# Neural-network predictions

ML-HSE06 run on orthorhombic Ba2La2O5 (#64) finished: clamped-ion dielectric permittivity ε(∞) = 4.10
ML-HSE06 run on monoclinic CsAsS2 (#12) finished: clamped-ion dielectric permittivity ε(∞) = 4.09
ML-r2SCAN run on tetragonal Ca7Ti8MgO24 (#119) finished: high-frequency dielectric constant ε∞ (r2SCAN) = 5.27
ML-r2SCAN run on trigonal BaSr2O3 (#164) finished: high-frequency dielectric constant ε∞ (r2SCAN) = 3.63
ML-r²SCANh run on LaTa7O19 (Amm2) finished: clamped-ion dielectric permittivity ε(∞) = 4.88
ML-HSE06 run on Bi2Zr4O11 (C2/c) finished: clamped-ion dielectric permittivity ε(∞) = 4.83
ML-HSE06 run on HgMg2Se3 (Cc) finished: clamped-ion dielectric permittivity ε(∞) = 5.43
ML-HSE06 run on orthorhombic Ba2RuO6 (#42) finished: clamped-ion dielectric permittivity ε(∞) = 4.79
ML-r2SCAN run on orthorhombic KMg2I4Br (#63) finished: high-frequency dielectric constant ε∞ (r2SCAN) = 3.66
ML-r²SCAN+U and HSE06 run on tetragonal K2UF6 (#139) finished: clamped-ion dielectric permittivity ε(∞) = 2.11
ML-HSE06 run on triclinic Cu2HgO4 (#2) finished: clamped-ion dielectric permittivity ε(∞) = 7.23
ML-HSE06 run on triclinic BaW2O7 (#2) finished: clamped-ion dielectric permittivity ε(∞) = 3.98
ML-HSE06 run on Mg2Sc2Cu2GeS8 (P-1) finished: clamped-ion dielectric permittivity ε(∞) = 6.32
ML-r²SCAN and r²SCAN+rVV10 run on tetragonal ordered Cs0.25Na0.75Li3SiO4 (#87) finished: clamped-ion dielectric permittivity ε(∞) = 2.62
ML-PBE0 run on triclinic Ca2YNbSi2O10 (#2) finished: clamped-ion dielectric permittivity ε(∞) = 3.28
ML-HSE06 run on orthorhombic SrLuAgSe3 (#63) finished: clamped-ion dielectric permittivity ε(∞) = 6.47
ML-r2SCAN run on orthorhombic Mg6CdSiSb5As (#24) finished: clamped-ion dielectric permittivity ε(∞) = 9.8
ML-r²SCAN and r²SCAN+rVV10 run on rhombohedral Ca2Si3S8 (#166) finished: clamped-ion dielectric permittivity ε(∞) = 5.32
ML-r2SCAN run on orthorhombic ordered Mg0.25Cd0.75Se (#31) finished: high-frequency dielectric constant ε∞ (r2SCAN) = 5.62
ML-HSE06 run on orthorhombic Sr2Mg3O5 (#71) finished: clamped-ion dielectric permittivity ε(∞) = 3.22
ML-r2SCAN run on orthorhombic Ga2Ge2S5 (#33) finished: high-frequency dielectric constant ε∞ (r2SCAN) = 6.69
ML-HSE06 run on orthorhombic Ag2RuF5 (#71) finished: clamped-ion dielectric permittivity ε(∞) = 3.17
ML-HSE06 run on tetragonal Sr3Er2O5Se (#123) finished: clamped-ion dielectric permittivity ε(∞) = 4.00
ML-r²SCAN and HSE06 run on monoclinic C4H2O4Pb (#14) finished: clamped-ion dielectric permittivity ε(∞) = 3.38